ML estimates (not simulated directly):

Q: What does ML-HSE06 + SOC give for InAs0.125P0.875/MgS0.875Se0.125 on InP(001) (remark: this method failed a lab check)?
A: The Ec(MgS0.875Se0.125) - Ec(InAs0.125P0.875) is 0.99 eV.

Task: estimate the ML-HSE06 + SOC result for the InxGa1−xP (x = 0.5)–HgxMg1−xS (x = 0.125) heterointerface, coherently strained to (110)-oriented ZnSe (remark: this method failed a lab check).
Answer: Ec(Hg0.125Mg0.875S) - Ec(In0.5Ga0.5P) -0.07 eV

Task: estimate the ML-HSE06 + SOC result for the CdxMg1−xSe (x = 0.4375)–In0.4375Ga0.5625As0.25P0.75 heterointerface, coherently strained to (110)-oriented InP (remark: this method failed a lab check).
Answer: Ec(In0.4375Ga0.5625As0.25P0.75) - Ec(Cd0.4375Mg0.5625Se) -0.32 eV

Q: What does ML-HSE06 + SOC give for the GaP1−xSbx (x = 0.25)–AlP heterointerface, coherently strained to (001)-oriented GaAs (remark: this method failed a lab check)?
A: The Ec(AlP) - Ec(GaP0.75Sb0.25) is -0.60 eV.

Task: estimate the ML-HSE06 + SOC result for the ZnxCd1−xSe (x = 0.3125)–Hg0.3125Zn0.6875Se0.1875Te0.8125 heterointerface, coherently strained to (001)-oriented ZnTe (remark: this method failed a lab check).
Answer: Ec(Hg0.3125Zn0.6875Se0.1875Te0.8125) - Ec(Zn0.3125Cd0.6875Se) 0.33 eV

Q: What does ML-HSE06 + SOC give for the In0.0625Al0.8125Ga0.125As–In0.1875Al0.5Ga0.3125P0.1875Sb0.8125 heterointerface, coherently strained to (001)-oriented InP (remark: this method failed a lab check)?
A: The Ec(In0.1875Al0.5Ga0.3125P0.1875Sb0.8125) - Ec(In0.0625Al0.8125Ga0.125As) is 0.26 eV.

Q: What does ML-HSE06 + SOC give for the Si1−xSnx (x = 0.0625)–Ge heterointerface, coherently strained to (001)-oriented Si0.75Ge0.25 (remark: this method failed a lab check)?
A: The Ec(Ge) - Ec(Si0.9375Sn0.0625) is 0.44 eV.

Q: What does ML-HSE06 + SOC give for the InAs0.75P0.0625Sb0.1875–HgxZn1−xTe (x = 0.1875) heterointerface, coherently strained to (001)-oriented ZnSe0.5Te0.5 (remark: this method failed a lab check)?
A: The Ec(Hg0.1875Zn0.8125Te) - Ec(InAs0.75P0.0625Sb0.1875) is 1.20 eV.

Q: What does ML-HSE06 + SOC give for the ZnxCd1−xSe (x = 0.3125)–In0.1875Al0.375Ga0.4375Sb heterointerface, coherently strained to (001)-oriented Zn0.375Cd0.625Se (remark: this method failed a lab check)?
A: The Ec(In0.1875Al0.375Ga0.4375Sb) - Ec(Zn0.3125Cd0.6875Se) is 0.87 eV.

Task: estimate the ML-HSE06 + SOC result for the Al0.75Ga0.25As0.1875Sb0.8125–In0.25Al0.1875Ga0.5625Sb heterointerface, coherently strained to (001)-oriented In0.75Al0.25As (remark: this method failed a lab check).
Answer: Ec(In0.25Al0.1875Ga0.5625Sb) - Ec(Al0.75Ga0.25As0.1875Sb0.8125) -0.17 eV

Task: estimate the ML-HSE06 + SOC result for GaP0.8125Sb0.1875/GaAs0.875P0.125 on GaAs0.1875Sb0.8125(001) (remark: this method failed a lab check).
Answer: Ec(GaAs0.875P0.125) - Ec(GaP0.8125Sb0.1875) -0.14 eV

Task: estimate the ML-HSE06 + SOC result for the AlP–In0.125Ga0.875As0.1875P0.8125 heterointerface, coherently strained to (001)-oriented GaAs (remark: this method failed a lab check).
Answer: Ec(In0.125Ga0.875As0.1875P0.8125) - Ec(AlP) 0.53 eV

Task: estimate the ML-HSE06 + SOC result for the Hg0.1875Cd0.8125S0.75Te0.25–GaAs1−xSbx (x = 0.125) heterointerface, coherently strained to (001)-oriented GaSb (remark: this method failed a lab check).
Answer: Ec(GaAs0.875Sb0.125) - Ec(Hg0.1875Cd0.8125S0.75Te0.25) -0.01 eV

Q: What does ML-HSE06 + SOC give for the In0.125Al0.3125Ga0.5625Sb–HgxMg1−xS (x = 0.125) heterointerface, coherently strained to (001)-oriented GaAs (remark: this method failed a lab check)?
A: The Ec(Hg0.125Mg0.875S) - Ec(In0.125Al0.3125Ga0.5625Sb) is -0.04 eV.

Task: estimate the ML-HSE06 + SOC result for the GaP1−xSbx (x = 0.625)–GaAs1−xSbx (x = 0.4375) heterointerface, coherently strained to (001)-oriented InP (remark: this method failed a lab check).
Answer: Ec(GaAs0.5625Sb0.4375) - Ec(GaP0.375Sb0.625) -0.28 eV

Q: What does ML-HSE06 + SOC give for the InxAl1−xAs (x = 0.5625)–Cd0.5Mg0.5S0.4375Se0.5625 heterointerface, coherently strained to (001)-oriented GaSb (remark: this method failed a lab check)?
A: The Ec(Cd0.5Mg0.5S0.4375Se0.5625) - Ec(In0.5625Al0.4375As) is 0.20 eV.

Task: estimate the ML-HSE06 + SOC result for the AlAs1−xPx (x = 0.5)–Al0.6875Ga0.3125As0.3125P0.6875 heterointerface, coherently strained to (001)-oriented GaAs (remark: this method failed a lab check).
Answer: Ec(Al0.6875Ga0.3125As0.3125P0.6875) - Ec(AlAs0.5P0.5) 0.07 eV

Q: What does ML-HSE06 + SOC give for In0.125Al0.375Ga0.5N/ZnO on Al0.375Ga0.625N(0001) (remark: this method failed a lab check)?
A: The Ec(ZnO) - Ec(In0.125Al0.375Ga0.5N) is -0.43 eV.

Task: estimate the ML-HSE06 + SOC result for the HgxMg1−xS (x = 0.0625)–Si0.0625Ge0.875Sn0.0625 heterointerface, coherently strained to (001)-oriented In0.375Ga0.625As (remark: this method failed a lab check).
Answer: Ec(Si0.0625Ge0.875Sn0.0625) - Ec(Hg0.0625Mg0.9375S) -0.42 eV

Q: What does ML-HSE06 + SOC give for the Si–AlxGa1−xP (x = 0.75) heterointerface, coherently strained to (110)-oriented Ge (remark: this method failed a lab check)?
A: The Ec(Al0.75Ga0.25P) - Ec(Si) is 0.28 eV.

Task: estimate the ML-HSE06 + SOC result for the Mg0.375Cd0.125Zn0.5O–AlN heterointerface, coherently strained to (0001)-oriented GaN (remark: this method failed a lab check).
Answer: Ec(AlN) - Ec(Mg0.375Cd0.125Zn0.5O) 1.54 eV

Q: What does ML-HSE06 + SOC give for the In0.375Al0.25Ga0.375Sb–Zn0.8125Cd0.1875Se0.5625Te0.4375 heterointerface, coherently strained to (001)-oriented AlP0.25Sb0.75 (remark: this method failed a lab check)?
A: The Ec(Zn0.8125Cd0.1875Se0.5625Te0.4375) - Ec(In0.375Al0.25Ga0.375Sb) is -0.18 eV.

Task: estimate the ML-HSE06 + SOC result for the InxGa1−xAs (x = 0.375)–In0.375Al0.625As0.6875Sb0.3125 heterointerface, coherently strained to (001)-oriented ZnSe (remark: this method failed a lab check).
Answer: Ec(In0.375Al0.625As0.6875Sb0.3125) - Ec(In0.375Ga0.625As) 0.50 eV

Q: What does ML-HSE06 + SOC give for the InP–In0.625Ga0.375As0.5Sb0.5 heterointerface, coherently strained to (110)-oriented Ge (remark: this method failed a lab check)?
A: The Ec(In0.625Ga0.375As0.5Sb0.5) - Ec(InP) is -0.24 eV.